Surrogate-model predictions

## zinc blende SiGe, Si_i-C_i, ordered arrangement of the alloy atoms
ML-predicted HSE06 results
E_bind (C_i⁰ + Si_i²⁺ → (C_i–Si_i)²⁺, positive if bound): 1.83 eV

## AlN, Se_N-Ga_Al
ML-predicted HSE06 results
E_bind (Ga_Al⁰ + Se_N⁺ → (Ga_Al–Se_N)⁺, positive if bound): 0.13 eV

## hexagonal La2O3, Mg_La-I_O
ML-estimated HSE06 results
E_bind (I_O⁻ + Mg_La⁻ → (I_O–Mg_La)²⁻, positive if bound): 0.94 eV

## bixbyite In2O3 [Ia-3], vacancy of In next to interstitial K
ML-predicted HSE06 results
E_bind (v_In³⁻ + K_i⁺ → (v_In–K_i)²⁻, positive if bound): 2.41 eV